Machine-learning estimates for known or invented materials:

Compound; Symmetry; Theory; Spacing between the uppermost valence band and the next one of like spin [eV]
MnYBS4; Imma; ML-DFT (r2SCAN); 0.074
KBe2CrF8; R-3; ML-r2SCAN+U; 0.004
UH2Cl2; R-3m; ML-r2SCAN+rVV10; 0.035
Fr2RuI6; Fm-3m; ML-r2SCAN+rVV10; 0.149
GdNb3O9; P21/m; ML-DFT (r2SCAN); 0.001
ScGaRuSe6; C2/c; ML-r2SCAN+U; 0.024
Ti6MnW2O18; C2/m; ML-r2SCAN+U+rVV10; 0.174
MnInMoF6; P-31c; ML-r2SCAN+U; 0.046
Mn(SO4)Cl; C2/c; ML-r2SCAN+U; 0.026
VCr2GeSe2O12; P21212; ML-r2SCAN+U; 0.018
Fe2GaO2(NaO3); Pbam; ML-r2SCAN+U; 0.003
Cu3ZnBeO5; Cm; ML-r2SCAN+U; 0.052
Ba2NpSe2S2; C2; ML-r2SCAN+rVV10; 0.071
K2LiPuI6; C2/m; ML-r2SCAN+rVV10; 0.070
KMn2BiBr8; R-3; ML-r2SCAN+U+rVV10; 0.008
Tl2K4Cu2O5; C2/m; ML-DFT (r2SCAN); 0.017
CuAs6Cl2; P-1; ML-r2SCAN+rVV10; 0.165
K2PuF6; Immm; ML-r2SCAN+U; 0.071
Sr4Mn3Cd2Hg6Br20; C2221; ML-r2SCAN+U+rVV10; 0.036
Co2OsV3(PO4)6; P1; ML-r2SCAN+U; 0.159
SnP2NiO8; Cmmm; ML-r2SCAN+U; 0.173
LiBaCuF6; P312; ML-r2SCAN+U; 0.008
Cr3B7O13I; P21/m; ML-r2SCAN+U; 0.000
TaRu3Po2(PO4)6; P1; ML-r2SCAN+U; 0.159
In2Mo2S3O14; P21/c; ML-r2SCAN+U; 0.003
Ni2DyCu2NbO8; I4/mcm; ML-DFT (r2SCAN); 0.004
K2Pu2O7; C2/m; ML-DFT (r2SCAN); 0.297
Nd2ZnRuO6; P21/c; ML-DFT (r2SCAN); 0.023
VSi2B2O8; P21/c; ML-r2SCAN+U; 0.002
MnH2F3; P63/mmc; ML-r2SCAN+U+rVV10; 0.009
Cs2Li3FeSe4; Ibam; ML-r2SCAN+U; 0.027
Ba6Ce2ScCu3O18; Cm; ML-r2SCAN+U; 0.019